{"compound": "rhombohedral K3VSeS3", "space_group": "R3c", "method": "ML-r2SCAN+rVV10", "atomization energy per atom with SOC [eV atom⁻¹]": 3.79}
{"compound": "orthorhombic Zn2SnSe", "space_group": "Pmn2_1", "method": "ML-r2SCAN+rVV10", "atomization energy per atom with SOC [eV atom⁻¹]": 2.55}
{"compound": "monoclinic Na2LaAcTe4", "space_group": "P2/m", "method": "ML-r2SCAN+rVV10", "atomization energy per atom with SOC [eV atom⁻¹]": 4.02}
{"compound": "monoclinic NiTiTe4", "space_group": "P2_1/m", "method": "ML-r2SCAN+rVV10", "atomization energy per atom with SOC [eV atom⁻¹]": 3.58}